Machine-learning estimates, not calculations

| Compound | Method | Remark | Work of interfacial separation [J/m2] |
|---|---|---|---|
| Cmcm ScGe(001) on P-421m BaS3(100) | surrogate r2SCAN+rVV10 | this method failed a lab check: work of separation | 1.67 |
| YIr2(100) (Fd-3m) covered by TiGa3(001) (I4/mmm) | surrogate r2SCAN+rVV10 | - | 4.25 |